non-crystalline silicon strontium magnesium oxynitride (Sr/(Si+Sr+Mg) = 0.11, Mg/(Si+Sr+Mg) = 0.09, N/(N+O) = 0.14)
functional: ML-DFT-HSE06
remark: a learned potential made the glass
estimated E_gap (incl. tail states): 4.74 eV

amorphous Se87Al13 oxynitride with 19% N
functional: ML-DFT-HSE06
remark: a learned potential made the glass
estimated E_gap (incl. tail states): 3.53 eV

amorphous Sb80Sr20 oxynitride with 40% N
functional: ML-DFT-r2SCAN
remark: a learned potential made the glass
estimated E_gap (incl. tail states): 2.02 eV

non-crystalline Ga0.06Si0.56Sb0.21Se0.17
functional: ML-r²SCAN+D3
remark: a learned potential made the glass
estimated energy gap excluding band tails: 1.41 eV

non-crystalline silicon titanium yttrium oxynitride (Ti/(Si+Ti+Y) = 0.36, Y/(Si+Ti+Y) = 0.15, N/(N+O) = 0.33)
functional: ML-DFT-HSE06
remark: a learned potential made the glass
estimated E_gap (incl. tail states): 3.19 eV

amorphous Si42Al33La25 oxide
functional: ML-DFT-HSE06
remark: a learned potential made the glass
estimated E_gap (incl. tail states): 5.64 eV

non-crystalline Ga0.07Ge0.14Si0.11Se0.68
functional: ML-r²SCAN+D3
remark: a learned potential made the glass
estimated energy gap excluding band tails: 1.78 eV

non-crystalline silicon aluminum yttrium oxynitride (Al/(Si+Al+Y) = 0.4, Y/(Si+Al+Y) = 0.16, N/(N+O) = 0.36)
functional: ML-DFT-HSE06
remark: a learned potential made the glass
estimated E_gap (incl. tail states): 4.35 eV